Surrogate-model predictions

[ML-estimated HSE06] CdTe [F-43m], O migration by the vacancy mechanism, zinc-blende, on Te's site, paired with a vacancy of Te, charge 0: migration barrier = 1.76 eV
[estimated r2SCAN] α-quartz SiO2, diffusion of interstitial H, singly positive: migration barrier = 0.49 eV
[estimated HSE06] tetragonal ZrO2, diffusion of interstitial vanadium, doubly positive: migration barrier = 2.37 eV
[ML-estimated HSE06] β-Si3N4, diffusion of interstitial Re, doubly positive: migration barrier = 1.08 eV